A fitted model's guesses for possibly hypothetical materials (not first-principles results):

Within ML-r2SCAN+rVV10 with HSE06 band edges, Pbam Ti9Se2(010) on P2/c GdTaO4(010) (remark: this method failed a lab check; 4f levels left out) is found to have a p-type Schottky barrier of 4.66 eV.
Within ML-r2SCAN+rVV10 with HSE06 band edges, rhombohedral LiRhO2(0001) with a hexagonal Ti(0001) overlayer (remark: this method failed a lab check) is found to have a p-type Schottky barrier of 2.23 eV.